Estimated by a model fitted to DFT

Within ML-predicted r2SCAN+rVV10, R-3c LaAlO3(01-12) on Cmc21 Bi2GeO5(100) is found to have an ideal work of separation of 1.93 J m⁻².

trigonal IrGe4(0001) on top of hexagonal Ti(0001) was studied in ML-predicted r2SCAN+rVV10, where its ideal work of separation equals 4.02 J m⁻².

Within ML-predicted r2SCAN+rVV10, trigonal HfTe2(0001) on top of cubic YMg(110) is found to have an ideal work of separation of 1.32 J m⁻².

Within ML-predicted r2SCAN+rVV10, cubic RhSi(111) on top of trigonal HfTe2(0001) is found to have an ideal work of separation of 1.45 J m⁻².

Within ML-predicted r2SCAN+rVV10, Pnnm Bi2O2S(021) on P43212 Cu2S(102) is found to have an ideal work of separation of 0.82 J m⁻².

Within ML-predicted r2SCAN+rVV10, hexagonal Ti(10-11) on top of hexagonal LiPd(10-10) is found to have an ideal work of separation of 4.06 J m⁻².

Within ML-predicted r2SCAN+rVV10, tetragonal TiH2(101) on top of orthorhombic Y3Ge5(011) is found to have an ideal work of separation of 1.64 J m⁻².

Within ML-predicted r2SCAN+rVV10, Pm-3n W(111) on R-3m RbNdS2(0001) (remark: this method failed a lab check: work of separation) is found to have an ideal work of separation of 0.47 J m⁻².

Within ML-predicted r2SCAN+rVV10, rhombohedral YOF(01-12) on top of trigonal MgBr2(0001) is found to have an ideal work of separation of 0.31 J m⁻².

Within ML-predicted r2SCAN+rVV10, cubic LaCd(110) on top of hexagonal V2AlC(0001) is found to have an ideal work of separation of 2.94 J m⁻².

cubic V3Si(100) on top of B2 TbMg(100) was studied in ML-predicted r2SCAN+rVV10, where its ideal work of separation equals 2.97 J m⁻².

Within ML-predicted r2SCAN+rVV10, face-centered cubic Ag(111) on top of tetragonal Ga2AsP(100) [zincblende (110)] (remark: this method failed a lab check: work of separation) is found to have an ideal work of separation of 1.21 J m⁻².

tetragonal Hf2Ge(211) on top of AlB2-type ThNi2(0001) was studied in ML-predicted r2SCAN+rVV10, where its ideal work of separation equals 4.27 J m⁻².

cubic ThN(111) on top of tetragonal Sn(110) was studied in ML-predicted r2SCAN+rVV10, where its ideal work of separation equals 2.5 J m⁻².

tetragonal Ba4Sb2O(001) on top of monoclinic ZrSe3(001) was studied in ML-predicted r2SCAN+rVV10, where its ideal work of separation equals 0.67 J m⁻².

fcc Pb(110) on top of tetragonal Zr9S2(101) was studied in ML-predicted r2SCAN+rVV10, where its ideal work of separation equals 2.4 J m⁻².